# Values estimated by a neural network for possibly hypothetical materials

crystal  symmetry  system  method  remark  result
NdOF  P21/c, monoclinic  -  ML-DFT (r2SCAN)  -  shear modulus 46 GPa
AlGaN2(0001) covered by VP  -  -  ML-r2SCAN with HSE06 band edges  this method failed a lab check  n-type Schottky barrier height 1.9 eV
CuSiO3  C2, monoclinic  -  ML-r2SCAN+U  -  enthalpy of formation -2.1 eV/atom
melt-quenched amorphous Al0.8Hf0.14Ta0.06O1.63  -  -  ML-DFT (r2SCAN)  a learned potential made the glass  static relative permittivity 11
In(101) deposited on YAlO3(010)  -  -  ML-r2SCAN+rVV10 with HSE06 band edges  -  n-type Schottky barrier height 3.5 eV
Ba2Ni3AuP4  P-4m2  -  ML-DFT (r2SCAN)  -  plasma frequency ωp 3.7 eV
largely disordered Lu3Nb/amorphous Al2O3 interface  -  -  ML-DFT (r2SCAN)  a learned potential made the glass  work of adhesion Wad for rigid separation 4.7 J/m2
Lu2Re2O7(1 1 0) surface  Fd-3m, cubic  -  an ML model of the study of adsorption in HSE06+D4 (starting from r2SCAN's structures)  -  ΔE_ads(H2O) at the HSE06-D4 level -1.6 eV
ordered ZnIn0.125Al1.875O4  R-3m, rhombohedral  -  ML-r2SCANh  -  enthalpy of formation -2.9 eV/atom
W2Tc5Ge2  P3m1  -  ML-DFT (r2SCAN)  -  bulk elastic modulus 276 GPa
Th3Ti6Fe7Pt4  P4mm, tetragonal  -  ML-DFT (r2SCAN)  -  shear modulus 45 GPa
rock salt MgO(3 3 1) surface  -  -  ML-DFT (r2SCAN)  -  ionisation energy 5.2 eV
InSb/InP0.375Sb0.625 on InAs0.5Sb0.5(001)  -  -  ML-HSE06 + spin-orbit coupling  this method failed a lab check  conduction band step from InSb to InP0.375Sb0.625 -0.3 eV
Sr2Zr3O8  C2/m, monoclinic  C_Zr  ML-DD-RSH-CAM  further charges may be stable  (+/0) defect level above the top of the valence band 2.5 eV
melt-quenched amorphous Nb0.86Al0.14O2.36  -  -  ML-r2SCAN with HSE06's shift  a learned potential made the glass; this method failed a lab check  estimated optical gap E_opt from Tauc extrapolation 4.2 eV
Pbca HfO2(011) on P42/mnm SnO2(110), fit 2  -  -  ML-r2SCAN+rVV10 with HSE06 band edges  -  valence band step from SnO2 to HfO2 0.1 eV